Estimates for ideal, clean interfaces

the tetragonal BaSrTi2O6(110) [perovskite (100)]/tetragonal LaCuOS(001) interface was studied in ML-r²SCAN+rVV10, where its work per unit area to separate the interface into two free surfaces equals 1.59 J/m².
Within ML-r²SCAN+rVV10, the Ta(110)–wurtzite-structured GaN(11−20) interface (remark: this method failed its lab check) is found to have a reversible work per unit area to separate the interface into two free surfaces of 3.2 J/m².
the hexagonal RhTe(10-10)/cubic Rb2TeCl6(110) interface was studied in ML-r²SCAN+rVV10 (remark: this method failed a lab check: work of separation), where its work per unit area to separate the interface into two free surfaces equals 0.17 J/m².
Within ML-r²SCAN+rVV10, Pm-3m HoHg(100) on Pnma CaTiO3(100) (remark: this method failed a lab check: work of separation) is found to have a work per unit area to separate the interface into two free surfaces of 2.44 J/m².
the tetragonal Hf2Si(101)/tetragonal Ba2OTe(001) interface was studied in ML-r²SCAN+rVV10 (remark: this method failed a lab check: work of separation), where its work per unit area to separate the interface into two free surfaces equals 0.9 J/m².
Within ML-r²SCAN+rVV10, the cubic ZrB12(111)/rhombohedral NaNO3(0001) interface (remark: this method failed a lab check: work of separation) is found to have a work per unit area to separate the interface into two free surfaces of 1.63 J/m².
Within ML-r²SCAN+rVV10, P-3m1 MgO2H2(0001) on Pnma GeS(100) is found to have a work per unit area to separate the interface into two free surfaces of 0.29 J/m².
Within ML-r²SCAN+rVV10, the cubic BP(100)/tetragonal BAsO4(100) interface is found to have a work per unit area to separate the interface into two free surfaces of 2.47 J/m².
the tetragonal La2O2Te(103)/rhombohedral RbHoS2(10-14) interface was studied in ML-r²SCAN+rVV10, where its work per unit area to separate the interface into two free surfaces equals 1 J/m².
the rhombohedral Ni3C(10-14)/orthorhombic Ba2ZnAs2(010) interface was studied in ML-r²SCAN+rVV10 (remark: this method failed a lab check: work of separation), where its work per unit area to separate the interface into two free surfaces equals 1.78 J/m².
Within ML-r²SCAN+rVV10, the orthorhombic ZrPtGe(100)/tetragonal Bi2OS2(001) interface (remark: this method failed a lab check: work of separation) is found to have a work per unit area to separate the interface into two free surfaces of 2.86 J/m².
Within ML-r²SCAN+rVV10, the cubic SrHg(110)/tetragonal Ga2AsP(112) [zincblende (110)] interface (remark: this method failed a lab check: work of separation) is found to have a work per unit area to separate the interface into two free surfaces of 1.5 J/m².
the TiO2(101) (P4_2/mnm)/hexagonal BeO(0001)A interface was studied in ML-r²SCAN+rVV10, where its work per unit area to separate the interface into two free surfaces equals 3.13 J/m².
Within ML-r²SCAN+rVV10, P6/mmm YB2(10-10) on R-3m LiPb(11-20) is found to have a work per unit area to separate the interface into two free surfaces of 2.19 J/m².
the cubic LaS(100)/tetragonal BaO2(001) interface was studied in ML-r²SCAN+rVV10 (remark: this method failed a lab check: work of separation), where its work per unit area to separate the interface into two free surfaces equals 1.07 J/m².
the hexagonal Hf(0001)/rhombohedral CsICl2(10-11) interface was studied in ML-r²SCAN+rVV10 (remark: this method failed a lab check: work of separation), where its work per unit area to separate the interface into two free surfaces equals 2.54 J/m².